Estimates, from a fitted model

For each compound: ML-estimated Young modulus [gigapascals]; ML-estimated thermal conductivity [W m⁻¹ K⁻¹]; ML-estimated enthalpy of formation from the elements [eV atom⁻¹]; ML-estimated hardness [GPa]; ML-estimated melting point [kelvins]
RbAsO3: 37 2.2 -1.78 1.52 932
Ti0.85In0.15: 130 5.9 -0.12 3.90 1635
SrH2O2: 48 8 -2.01 2.54 1016
Hf0.5Zr0.5C0.94: 420 35 -1.09 25.1 3777
MgB1.69C0.31 [P6/mmm]: 270 56 -0.26 16.5 1946
Ce2Ir2O7: 190 4.3 -2.34 11.0 1915
CdTi5Zr6N8: 290 15 -1.60 9.9 2398
Cu2MoAl4: 190 26 -0.29 7.8 1354